Machine-learning estimates, not calculations

At the estimated r2SCAN+rVV10 level, La2Zr2O7(110) (Fd-3m) covered by Cu3VS4(110) (P-43m) shows a work of separation (WoS) of 0.79 J/m². According to estimated r2SCAN+rVV10, LiC(101) (Immm) covered by YCu5(10-10) (P6/mmm) (remark: this method failed a lab check: work of separation) has a work of separation (WoS) of 1.39 J/m².